Output of a DFT surrogate for possibly hypothetical materials (not calculations):

Q: What does ML-r²SCAN+rVV10 give for KInCl4 in Pnna?
A: The energy separation to the next conduction band is 0.37 eV.

Q: What does ML-r²SCAN+rVV10 give for RbAlGaP2S9 in P21/c, No. 14?
A: The energy separation to the next conduction band is 0.00 eV.

Q: What does ML-r2SCAN meta-GGA give for MnTeO5 in P1, No. 1?
A: The energy separation to the next conduction band is 0.63 eV.

Q: What does ML-r2SCAN meta-GGA give for Rb8TiW6O24 in C2/m, No. 12?
A: The energy separation to the next conduction band is 0.02 eV.

Q: What does ML-r2SCAN meta-GGA give for NaBeP in P4/nmm, No. 129?
A: The energy separation to the next conduction band is 0.39 eV.

Task: estimate the ML-r²SCAN+rVV10 result for SrThSb2 in R-3m, No. 166.
Answer: energy separation to the next conduction band 1.71 eV

Q: What does ML-r²SCAN+rVV10 give for C15H15MnN4O5 in P-1?
A: The energy separation to the next conduction band is 0.17 eV.

Task: estimate the ML-r²SCAN+rVV10 result for O18F20Au2N8 in P-1, No. 2.
Answer: energy separation to the next conduction band 0.87 eV